Values estimated by a neural network (not simulated directly)

* Ba0.5Sr0.5HfO3/Ba0.5Sr0.5Sn0.75Ge0.25O3 on Ba0.5Pb0.5SnO3(001): an ML model of a dielectric-dependent hybrid + SOC (remark: this method failed a lab check) valence-band offset (Ba0.5Sr0.5HfO3 minus Ba0.5Sr0.5Sn0.75Ge0.25O3) -0.12 eV
* SrHf0.75Ti0.25O3/YScO3 on BiInO3(001): an ML model of a dielectric-dependent hybrid + SOC (remark: this method failed a lab check) valence-band offset (SrHf0.75Ti0.25O3 minus YScO3) -0.28 eV
* LaSc0.75Al0.25O3/LaY0.25Al0.75O3 heterojunction grown on Ba0.5Sr0.5TiO3(001): an ML model of a dielectric-dependent hybrid + SOC (remark: this method failed a lab check) valence-band offset (LaAl0.25Sc0.75O3 minus LaAl0.75Y0.25O3) 0.02 eV
* β-Al0.5Ga1.5O3/β-In2O3 on β-Ga2O3(001): an ML model of a dielectric-dependent hybrid + SOC (remark: this method failed a lab check) valence-band offset (β-Al0.5Ga1.5O3 minus β-In2O3) -0.40 eV
* CaSn0.25Hf0.75O3/barium stannate heterojunction grown on AgTa0.25Sb0.75O3(001): an ML model of a dielectric-dependent hybrid + SOC (remark: this method failed a lab check) valence-band offset (CaHf0.75Sn0.25O3 minus BaSnO3) 0.22 eV
* β-In0.5Al1.5O3/β-Ga2O3 heterojunction grown on β-Al1.25Ga0.75O3(001): an ML model of a dielectric-dependent hybrid + SOC (remark: this method failed a lab check) valence-band offset (β-Al1.5In0.5O3 minus β-Ga2O3) -0.16 eV
* Sr0.5Pb0.5Sn0.75Ti0.25O3/potassium niobate heterojunction grown on K0.5Ag0.5NbO3(001): an ML model of a dielectric-dependent hybrid + SOC (remark: this method failed a lab check) valence-band offset (Sr0.5Pb0.5Sn0.75Ti0.25O3 minus KNbO3) 0.66 eV
* Pb0.5Sr0.5TiO3/yttrium indium oxide heterojunction grown on AgNbO3(001): an ML model of a dielectric-dependent hybrid + SOC (remark: this method failed a lab check) valence-band offset (Sr0.5Pb0.5TiO3 minus YInO3) 0.88 eV
* strontium zirconate/potassium niobate heterojunction grown on SrZr0.75Sn0.25O3(001): an ML model of a dielectric-dependent hybrid + SOC (remark: this method failed a lab check) valence-band offset (SrZrO3 minus KNbO3) -0.76 eV
* β-In0.25Ga1.75O3/β-Al1.25Ga0.75O3 on β-AlGaO3(010): an ML model of a dielectric-dependent hybrid + SOC (remark: this method failed a lab check) valence-band offset (β-In0.25Ga1.75O3 minus β-Al1.25Ga0.75O3) 0.09 eV
* La0.5Bi0.5ScO3/LaSc0.75Lu0.25O3 on CaHfO3(001): an ML model of a dielectric-dependent hybrid + SOC (remark: this method failed a lab check) valence-band offset (La0.5Bi0.5ScO3 minus LaSc0.75Lu0.25O3) 0.48 eV
* KNbO3/YInO3 on Ba0.5Sr0.5TiO3(001): an ML model of a dielectric-dependent hybrid + SOC (remark: this method failed a lab check) valence-band offset (KNbO3 minus YInO3) -0.06 eV
* K0.5Ag0.5Nb0.5Sb0.5O3/K0.5Na0.5Ta0.75Nb0.25O3 on Ba0.5Ca0.5Hf0.5Ti0.5O3(001): an ML model of a dielectric-dependent hybrid + SOC (remark: this method failed a lab check) valence-band offset (K0.5Ag0.5Nb0.5Sb0.5O3 minus K0.5Na0.5Ta0.75Nb0.25O3) 0.00 eV
* barium zirconate/BaTi0.25Zr0.75O3 heterojunction grown on BaZr0.5Sn0.5O3(001): an ML model of a dielectric-dependent hybrid + SOC (remark: this method failed a lab check) valence-band offset (BaZrO3 minus BaZr0.75Ti0.25O3) -0.22 eV
* BiAl0.5Sc0.5O3/CaHfO3 on NdGaO3(001): an ML model of a dielectric-dependent hybrid + SOC (remark: this method failed a lab check) valence-band offset (BiAl0.5Sc0.5O3 minus CaHfO3) 1.10 eV
* SrGe0.25Hf0.75O3/strontium stannate heterojunction grown on SrTiO3(001): an ML model of a dielectric-dependent hybrid + SOC (remark: this method failed a lab check) valence-band offset (SrHf0.75Ge0.25O3 minus SrSnO3) 0.35 eV